Machine-learning estimates, not calculations

Crystal, Theory, Remark, Work of separation W_sep [J/m²]
TiRe (111)/wurtzite CuI (0001)B junction, surrogate r2SCAN+rVV10, this method failed a lab check: work of separation, 2
HfN (100)/CsH (110) junction, surrogate r2SCAN+rVV10, this method failed a lab check: work of separation, 0.9
Pm-3m Ti3AlN(110) on Fm-3m GeTe(110), surrogate r2SCAN+rVV10, this method failed a lab check: work of separation, 3.4
Nb2GaC (0001)/LaZn5 (10-10) junction, surrogate r2SCAN+rVV10, -, 3.6
NbGa3 (101)/TmAu (110) junction, surrogate r2SCAN+rVV10, -, 2.6
YRh2 (100)/ThIr5 (10-10) junction, surrogate r2SCAN+rVV10, -, 4
Ti2AlC (0001)/Sb2Te (0001) junction, surrogate r2SCAN+rVV10, -, 2.3
FeNi (001)/SiO2 (001) [I-42d] junction, surrogate r2SCAN+rVV10, this method failed a lab check: work of separation, 2.3
AgGaS2 (101)/AlSb (110) junction, surrogate r2SCAN+rVV10, -, 0.9
Au (110)/ZnCr2O4 (110) junction, surrogate r2SCAN+rVV10, this method failed a lab check: work of separation, 1.2
Fd-3m Y2Ti2O7(100) on Pnnm FeSe2(010), surrogate r2SCAN+rVV10, -, 0.8
Ta2B (101)/Ti (0001) interface, surrogate r2SCAN+rVV10, "this method has passed no lab check, and failed one on pairs that react", 4.8
Cmmm Ta5B6(010) on P41212 Ti5Si4(001), surrogate r2SCAN+rVV10, -, 4.6
Nb (110)/InN (0001)B junction, surrogate r2SCAN+rVV10, this method failed a lab check: work of separation, 4.7
LaYO3 (100)/BiInO3 (010) junction, surrogate r2SCAN+rVV10, -, 2.2
P63cm YInO3(10-10) on Fm-3m PbSe(100), surrogate r2SCAN+rVV10, -, 1.3
Al (100)/TlInS2 (0001) junction, surrogate r2SCAN+rVV10, this method failed a lab check: work of separation, 0.3
Pnma SrCaSn(100) on F-43m LiZnN(110), surrogate r2SCAN+rVV10, -, 1.2
Fe (110)/CaCl2 (100) junction, surrogate r2SCAN+rVV10, this method failed a lab check: work of separation, 0.8
Pr2O2S (0001)/Ba2ZnBi2 (110) junction, surrogate r2SCAN+rVV10, -, 0.4
TaIrTe4 (001)/As2S3 (010) junction, surrogate r2SCAN+rVV10, this method failed a lab check: work of separation, 0.2
TiB (210)/Cu (111) interface, surrogate r2SCAN+rVV10, "this method has passed no lab check, and failed one on pairs that react", 3.4
P63/mmc NbSe2(0001) on C2/m Ni3Sn4(001), surrogate r2SCAN+rVV10, -, 1.2
ScB2 (10−11)/Tl (0001) interface, surrogate r2SCAN+rVV10, "this method has passed no lab check, and failed one on pairs that react", 1.5